Task: estimate the ML-revTPSS result for V₄Co₂Ir₃ (space group C2/m, #12).
Answer: formation enthalpy -0.37 eV atom⁻¹

Task: estimate the ML-r2SCAN result for MoMn₄Rh (space group F4̄3m, #216).
Answer: formation enthalpy 0.07 eV atom⁻¹